Rough figures, taken from calculations and perturbed at random.

Q: What is the approximate r²SCAN segregation energy at the deepest site for the Ir(Pb) alloy at 750 K? A: -1.68 eV.
[approximate HSE06 + SOC] The hole barrier from the first layer into the second for the AlGaN (Al fraction 0.25)/AlGaN (Al fraction 0.5625) interface on GaN(0001) (remark: this method failed a lab check: barrier for holes) is 0.2 eV.
[approximate HSE06 + SOC] The shift of the electron barrier for As for Si in the film (site 11, with 4 Ti and 3 Si as neighbours) at a contact of amorphous Ti0.50Si0.50 on Si, wide sample 5 is -0.12 eV.
Q: What is the approximate r²SCAN upper bound on the migration barrier (within the (2 0 -1) plane) for Pdᵢ migration in Al₂O₃ (C2/m, No. 12, θ-phase, neutral)? A: about 2.71 eV.
Applied to Alᵢ migration in SiO₂ (P3₂21, No. 154, α-quartz, +3 charge state), approximate r²SCAN gives the upper bound on the migration barrier (in all three dimensions) as about 2.34 eV.
In the case of F-43m BP(100) on I4/mcm SrS2(001), the valence offset (film less substrate) from approximate r2SCAN+rVV10 with HSE06 band edges is 1.1 eV.
In approximate r2SCAN+rVV10 with HSE06 band edges, the electron barrier from the lower sheet into the upper associated with the GeH/MgPSe₃ vdW heterojunction is 0.43 eV.
Approximate r2SCAN+rVV10 with HSE06 band edges | hexagonal YInO₃ (10-10) covered by rhombohedral Ti₈C₅ (01-12) (remark: this method failed a lab check: a barrier's change between two metals on one substrate) | hole barrier | about 3.37 eV
Approximate HSE06 | vacancy-mediated nitrogen diffusion on the oxygen sublattice in GeO₂ (P3₁21, No. 152, α-quartz, -1 charge state) (remark: At the highest saddle the closed shell isn't the lowest electronic state) | migration barrier (in all three dimensions) | 3.4 eV
Next is a substitutional Be impurity (Al or In site) at the In₀.₅Al₀.₅As/InP(001) interface (0.72 x 10^14 cm^-2), where approximate r²SCAN puts the segregation energy (from the interior of InP) at about 0.0 eV.
Property: segregation energy at the deepest site; system: C in Au at 500 K; approximate r²SCAN value: -0.79 eV.
Approximate HSE06 migration barrier (in all three dimensions) for Hᵢ migration in BN (F-43m, No. 216, zinc-blende, -1 charge state): about 1.89 eV.
Approximate HSE06 | vacancy-mediated boron diffusion on the carbon sublattice in SiC (F-43m, No. 216, 3C, +1 charge state) | migration barrier (in all three dimensions) | 5.19 eV
The migration barrier (within the (0 0 1) plane) for Znᵢ migration in YOF (R-3m, No. 166, rhombohedral, +2 charge state), according to approximate HSE06, is 3.1 eV.
Modelling tetragonal Ba₂TiSi₂O₈ (100) on orthorhombic SrCaSi (100) with approximate r2SCAN+rVV10 with HSE06 band edges, one finds that the valence offset (film less substrate) is about -5.02 eV.
When the cubic ZnAl₂S₄ (110)/cubic GeTe (110) interface is treated with approximate r2SCAN+rVV10, the work of separation is about 1.0 J/m².
The predicted segregation energy (from the interior of AlAs) for interstitial F at the AlAs/GaAs(001) interface (1.56 x 10^14 cm^-2), using approximate HSE06, is -0.1 eV.
